Machine-learning estimates, not calculations

| Compound | Functional | Remark | Ideal work of separation [J m-2] |
|---|---|---|---|
| rhombohedral BaSiF6 (11-20) covered by fcc Al (100) | surrogate r2SCAN+rVV10 | this method failed a lab check: work of separation | 0.23 |
| tetragonal CdGeAs2 (110) covered by tetragonal Sn (110) | surrogate r2SCAN+rVV10 | this method failed a lab check: work of separation | 0.84 |
| rhombohedral Ba2NF (10-14) covered by hexagonal MoN (10-10) | surrogate r2SCAN+rVV10 | this method failed a lab check: work of separation | 1.98 |
| trigonal Ge2Sb2Te5 (0001) covered by CsCl-type SmRh (111) | surrogate r2SCAN+rVV10 | this method failed a lab check: work of separation | 2.11 |
| hexagonal YGa2 (11-20) covered by monoclinic Ta6S (001) | surrogate r2SCAN+rVV10 | - | 3.47 |
| Fd-3m ZnRh2O4(100) on Pm-3m RbGeI3(100) | surrogate r2SCAN+rVV10 | - | 0.93 |
| P6/mmm TiB2(10-11) on P63/mmc Nb2GaC(0001) | surrogate r2SCAN+rVV10 | - | 4.79 |
| Im-3m Mo(111) on P63/mmc YSF(0001) | surrogate r2SCAN+rVV10 | this method failed a lab check: work of separation | 1.12 |
| orthorhombic HfSi (001) covered by cubic SrTl (110) | surrogate r2SCAN+rVV10 | - | 1.61 |
| Fm-3m CoSi2(110) on Pa-3 MgSe2(110) | surrogate r2SCAN+rVV10 | this method failed a lab check: work of separation | 1.5 |
| cubic C (110) covered by B2 VTc (110) | surrogate r2SCAN+rVV10 | this method failed a lab check: work of separation | 5.64 |
| La (001)/ζ-Fe2N-type W2C (111) interface | surrogate r2SCAN+rVV10 | this method has passed no lab check, and failed one on pairs that react | 3.13 |
| R-3 CaSnO3(10-14) on F-43m YNiBi(110) | surrogate r2SCAN+rVV10 | - | 1.38 |
| rhombohedral AlF3 (0001) covered by hexagonal LaZn5 (0001) | surrogate r2SCAN+rVV10 | this method failed a lab check: work of separation | 0.92 |
| I-4 Zr3Te(100) on Pnma SrRuO3(010) | surrogate r2SCAN+rVV10 | - | 4.83 |
| orthorhombic Ni3B (001) covered by fcc Cu (100) | surrogate r2SCAN+rVV10 | - | 3.99 |